Approximate values: calculated results with some random noise added.

The approximate HSE06 functional places the energy of the highest saddle point for an impurity jump for C migration by the vacancy mechanism in Al2O3 (R-3c, corundum, on O's site, paired with a vacancy of O, charge -2) (remark: At the highest saddle the closed shell isn't the lowest electronic state) at 3.81 eV.
The approximate r2SCAN result for the (3+/4+) defect level above the top of the valence band of a defect pair of a Si-for-Y substitution and a Ge-for-Y substitution (Si_Y–Ge_Y) in cubic Y2O3 (remark: the host may rearrange around Ge_Y–Si_Y(+4)) is -0.03 eV.
We report the approximate HSE06 (−/0) defect level below the bottom of the conduction band for a Lu-for-Hf substitution (Lu_Hf) in o-HfO2 (Pca2_1) as about 5.5 eV.
Q: What is the approximate r2SCAN lowest energy found at a separation of 5.08 Å relative to the nearest-neighbor pair (charge state +3) for a defect pair of a Mo-for-In substitution and an Al-for-In substitution (Mo_In–Al_In) in bixbyite In2O3? A: 0.39 eV.
